Task: estimate the ML-r2SCAN+rVV10 result for a (001)-oriented surface of Te2Se3Br (space group P-1).
Answer: surface energy 0.2 J/m2

Task: estimate the ML-r²SCAN result for the (001) surface of Mg2PbTiO6 (space group Pmc21).
Answer: surface energy 1.2 J/m2